a-ZrO2 with a largely disordered HfNb overlayer, with 7 O/nm² at the interface; ML-r²SCAN (remark: a learned potential made the glass); unrelaxed interfacial separation energy per unit area 3.42 J m-2
a-Al2O3 with a crystalline TaTc overlayer, with 4.5 O/nm² at the interface; ML-r²SCAN (remark: a learned potential made the glass); unrelaxed interfacial separation energy per unit area 2.26 J m-2
a-HfO2 with a largely disordered Tl overlayer; ML-r²SCAN (remark: a learned potential made the glass); unrelaxed interfacial separation energy per unit area 0.32 J m-2
Bi3Lu on amorphous HfO2; ML-r²SCAN (remark: a learned potential made the glass); unrelaxed interfacial separation energy per unit area 1.44 J m-2